Machine-learning estimates, not calculations

| Crystal | Space group | Case | Method | Result |
|---|---|---|---|---|
| monoclinic ZrO2 | P21/c | La at the Zr position adjacent to Ba at the Zr position | surrogate HSE | binding energy (positive if they attract) (Fermi level at the conduction band's bottom) -0.09 eV |
| alpha-Al2O3 | R-3c | Fe at the Al position adjacent to Be at the Al position | estimated HSE | binding energy (positive if they attract) (between neutral defects) 0.75 eV |
| hexagonal La2O3 | P-3m1 | N interstitial defect adjacent to a Mn interstitial defect | ML-HSE | binding energy (positive if they attract) (Mn_i(-1) + N_i(-1) → Mn_i–N_i(-2)) 0.36 eV |
| alpha-quartz SiO2 | - | Na interstitial defect adjacent to As at the Si position | ML-predicted HSE | binding energy (positive if they attract) (between neutral defects) 4.71 eV |
| monoclinic HfO2 | P21/c | Be interstitial defect adjacent to Ti at the Hf position | ML-predicted HSE | binding energy (positive if they attract) (between neutral defects) 1.53 eV |
| BN | F-43m | C on B's site next to Hf on B's site | ML-predicted HSE | binding energy (positive if they attract) (C_B(-1) + Hf_B(0) → C_B–Hf_B(-1)) 2.04 eV |
| diamond-cubic Ge | - | substitutional C atom adjacent to a substitutional Ag atom | ML-predicted HSE | binding energy (positive if they attract) (between neutral defects) 0.6 eV |
| MgO | Fm-3m | vacancy of O next to a vacancy of O | ML-HSE | binding energy (positive if they attract) (v_O(+1) + v_O(+2) → v_O–v_O(+3)) -0.71 eV |
| diamond cubic Si | Fd-3m | As on Si's site next to Cr on Si's site | ML-HSE | binding energy (positive if they attract) (Fermi level at the valence band's top) -0.19 eV |
| wurtzite BeO | P63mc | C on O's site next to Mg on Be's site | surrogate HSE | binding energy (positive if they attract) (C_O(+4) + Mg_Be(0) → C_O–Mg_Be(+4)) 0.95 eV |
| bixbyite In2O3 | Ia-3 | Sc at the In position adjacent to Ca at the In position | estimated HSE | binding energy (positive if they attract) (Ca_In(+1) + Sc_In(0) → Ca_In–Sc_In(+1)) 0.47 eV |
| 4H-SiC | - | Si vacancy defect adjacent to Ni at the Si position | surrogate HSE | binding energy (positive if they attract) (Ni_Si(-1) + v_Si(-1) → Ni_Si–v_Si(-2)) 0.11 eV |
| zincblende CdTe | - | O interstitial defect adjacent to Na at the Cd position | ML-predicted HSE | binding energy (positive if they attract) (Na_Cd(-1) + O_i(+1) → Na_Cd–O_i(0)) 0.65 eV |
| cubic Sc2O3 | - | O vacancy defect adjacent to C at the Sc position | ML-HSE | binding energy (positive if they attract) (between neutral defects) 2.21 eV |
| monoclinic Ga2O3 | - | Si at the Ga position adjacent to Mo at the Ga position | surrogate HSE | binding energy (positive if they attract) (Fermi level at the host's own trapped hole's level) -0.87 eV |
| wurtzite AlN | P63mc | interstitial N adjacent to Zn at the Al position | ML-predicted HSE | binding energy (positive if they attract) (Zn_Al(-1) + N_i(-3) → Zn_Al–N_i(-4)) -1.28 eV |
| beta-Si3N4 | - | Si-on-N antisite adjacent to Nb at the Si position | ML-predicted HSE | binding energy (positive if they attract) (between neutral defects) 2.15 eV |
| diamond (C) | - | interstitial C adjacent to a substitutional Bi atom | estimated HSE | binding energy (positive if they attract) (Bi_C(0) + C_i(0) → Bi_C–C_i(0)) 3.56 eV |
| monoclinic HfZrO4 | Pc | Zr vacancy defect adjacent to Ca at the Hf position, atomically ordered alloy | surrogate HSE | binding energy (positive if they attract) (between neutral defects) 1.41 eV |
| zincblende InP | - | Sc at the In position adjacent to B at the In position | estimated HSE | binding energy (positive if they attract) (Fermi level at the conduction band's bottom) -0.01 eV |
| wurtzite GaN | P63mc | In on Ga's site next to Mo on Ga's site | ML-predicted HSE | binding energy (positive if they attract) (In_Ga(0) + Mo_Ga(+3) → In_Ga–Mo_Ga(+3)) -0.04 eV |
| sinoite (Si2N2O) | - | Cr interstitial defect adjacent to an O-on-N antisite | ML-estimated HSE | binding energy (positive if they attract) (O_N(+1) + Cr_i(+2) → O_N–Cr_i(+3)) -1.96 eV |
| InGaZnO4 | P2/m | Ba on Zn's site next to Ti on In's site, an ordered alloy | ML-HSE | binding energy (positive if they attract) (Ba_Zn(0) + Ti_In(+1) → Ba_Zn–Ti_In(+1)) 0.25 eV |
| wurtzite ZnO | - | Zn-on-O antisite adjacent to C at the O position | ML-predicted HSE | binding energy (positive if they attract) (C_O(0) + Zn_O(+4) → C_O–Zn_O(+4)) 1.67 eV |